Compound & Functional & Mass density ρ_m [g/cm^3] \\
\hline
amorphous Si59Al33Sc5Ti3 oxide & an ML model of a learned potential & 2.41 \\
amorphous Ge31P5Se64 & an ML model of a learned potential & 3.97 \\
non-crystalline aluminum silicon oxynitride (Al0.58Si0.42O1.513N0.132) & an ML model of a learned potential & 2.66 \\
amorphous Si50Al40Ti10 oxide & an ML model of a learned potential & 2.48 \\
non-crystalline Se0.65Te0.18Si0.12Ga0.05 & an ML model of a learned potential & 4.17 \\
non-crystalline Se0.64Si0.16Te0.12Sb0.08 & an ML model of a learned potential & 4.09 \\
non-crystalline lanthanum silicon oxynitride (La0.51Si0.49O1.269N0.317) & an ML model of a learned potential & 4.82 \\
amorphous S58Ta19Sn17Al6 oxide & an ML model of a learned potential & 3.88 \\
non-crystalline Te0.55Ga0.19Sb0.19S0.07 & an ML model of a learned potential & 5.46 \\
melt-quenched amorphous Sc$_{0.48}$Si$_{0.36}$Y$_{0.16}$O$_{1.53}$N$_{0.1}$ & an ML model of a learned potential & 3.59 \\
non-crystalline Se0.8Ge0.12Si0.08 & an ML model of a learned potential & 3.75 \\
amorphous As45Al43Sr12 oxynitride with 6% N & an ML model of a learned potential & 3.55 \\
non-crystalline silicon tungsten oxynitride (Si0.59W0.41O2.132N0.185) & an ML model of a learned potential & 3.51 \\
amorphous As48Se52 & an ML model of a learned potential & 4.26 \\
non-crystalline La0.57Si0.43O1.71 & an ML model of a learned potential & 4.87 \\
amorphous Ta44La27Al23Si6 oxide & an ML model of a learned potential & 6.09 \\